Surrogate-model predictions

Within ML-r²SCAN, interstitial S diffusion in CSi (F$\bar{4}$3m) (3C, q=+1) is found to have a migration barrier of 1.83 eV.

Within estimated HSE, Zn substituting for Y next to Cu substituting for Y in bixbyite O$_{3}$Y$_{2}$ (remark: shallow levels aren't counted) is found to have a transition level above valence band (-2/-3) of 2.96 eV.

Within ML-predicted HSE, Na at an interstitial site next to C substituting for O in HfO$_{4}$Si (I4$_{1}$/amd) (remark: shallow levels aren't counted) is found to have a transition level above valence band (+1/0) of 2.99 eV.

Within ML-predicted HSE, Sn substituting for Hf next to In substituting for Hf in o-HfO$_{2}$ (Pca2$_{1}$) is found to have a binding energy (positive if they attract) (In_Hf(+1) + Sn_Hf(0) → In_Hf–Sn_Hf(+1)) of 0.14 eV.

C at an interstitial site next to S substituting for O in β-Ga$_{2}$O$_{3}$ was studied in ML-predicted HSE (remark: shallow levels aren't counted), where its transition level above valence band (+2/+1) equals 2.45 eV.

P substituting for Zr next to Be substituting for Zr in monoclinic O$_{2}$Zr (P2$_{1}$/c) was studied in estimated HSE, where its binding energy (positive if they attract) (Be_Zr(0) + P_Zr(+1) → Be_Zr–P_Zr(+1)) equals 1.07 eV.

Within surrogate HSE, Sn substituting for Si next to Mg substituting for Ge in zincblende GeSi (an ordered alloy) (remark: shallow levels aren't counted) is found to have a transition level below conduction band (0/-2) of 0.64 eV.

Se substituting for S next to K substituting for W in 2H-S$_{2}$W (P6$_{3}$/mmc) was studied in ML-estimated HSE, where its binding energy (positive if they attract) (K_W(-2) + Se_S(0) → K_W–Se_S(-2)) equals 0.14 eV.